Estimated by a model fitted to DFT

surrogate HSE run on ZrSiO4 [I41/amd], Fe on Si's site next to N on O's site finished: binding energy (positive if they attract) (Fe_Si(+1) + N_O(+2) → Fe_Si–N_O(+3)) = 2.33 eV
ML-predicted HSE run on zinc-blende InP [F-43m], Li on In's site next to Sn on In's site finished: binding energy (positive if they attract) (between neutral defects) = 1.6 eV
ML-HSE run on β-gallium oxide [C2/m, No. 12], carbon–oxygen defect pair (C_{O}–O_{i}) finished: binding energy (positive if they attract) (C_O(0) + O_i(-2) → C_O–O_i(-2)) = 1.03 eV
estimated HSE run on diamond-cubic germanium, antimony–potassium defect pair (Sb_{Ge}–K_{i}) finished: binding energy (positive if they attract) (between neutral defects) = -0.07 eV
surrogate HSE run on zinc-blende SiGe, beryllium–tin defect pair (Be_{Ge}–Sn_{Ge}), ordered alloy finished: binding energy (positive if they attract) (between neutral defects) = 0.04 eV
ML-HSE run on cuprite (cuprous oxide), lithium–niobium defect pair (Li_{Cu}–Nb_{Cu}) finished: binding energy (positive if they attract) (Fermi level at mid-gap) = 0.2 eV
surrogate HSE run on 3C-silicon carbide [F-43m, No. 216], zinc–chromium defect pair (Zn_{Si}–Cr_{i}) finished: binding energy (positive if they attract) (Zn_Si(-1) + Cr_i(+1) → Zn_Si–Cr_i(0)) = 2.78 eV
surrogate HSE run on wurtzite gallium nitride [P63mc, No. 186], carbon–fluorine defect pair (C_{N}–F_{i}) finished: binding energy (positive if they attract) (C_N(+3) + F_i(+1) → C_N–F_i(+4)) = 3.24 eV
ML-estimated HSE run on diamond cubic silicon, chlorine–antimony defect pair (Cl_{Si}–Sb_{Si}) finished: binding energy (positive if they attract) (Cl_Si(+1) + Sb_Si(+1) → Cl_Si–Sb_Si(+2)) = 0.56 eV
ML-predicted HSE run on InGaZnO4 (IGZO) [P2/m, No. 10], aluminum–sulfur defect pair (Al_{Ga}–S_{O}), ordered alloy finished: binding energy (positive if they attract) (Al_Ga(0) + S_O(+4) → Al_Ga–S_O(+4)) = 0.13 eV
ML-predicted HSE run on hexagonal lanthanum oxide [P-3m1, No. 164], nitrogen–iron defect pair (N_{O}–Fe_{i}) finished: binding energy (positive if they attract) (N_O(-1) + Fe_i(-2) → N_O–Fe_i(-3)) = 0.15 eV
ML-estimated HSE run on wurtzite aluminum nitride [P63mc, No. 186], magnesium–rhenium defect pair (Mg_{Al}–Re_{Al}) finished: binding energy (positive if they attract) (Mg_Al(-1) + Re_Al(+2) → Mg_Al–Re_Al(+1)) = 1.06 eV
ML-predicted HSE run on CaF2 (calcium fluoride) [Fm-3m, No. 225], barium–oxygen defect pair (Ba_{Ca}–O_{F}) finished: binding energy (positive if they attract) (Fermi level at mid-gap) = 0.33 eV
estimated HSE run on c-boron nitride, vacancy–manganese defect pair (Va_{N}–Mn_{i}) finished: binding energy (positive if they attract) (Fermi level at the conduction band's bottom) = 4.02 eV
surrogate HSE run on monoclinic ZrO2 [P21/c], F on O's site next to In on Zr's site finished: binding energy (positive if they attract) (F_O(0) + In_Zr(-1) + e⁻ → F_O–In_Zr(-2)) = 0.75 eV
ML-estimated HSE run on alpha-Al2O3 [R-3c], C on O's site next to Sn on Al's site finished: binding energy (positive if they attract) (C_O(+2) + Sn_Al(+1) → C_O–Sn_Al(+3)) = 0.12 eV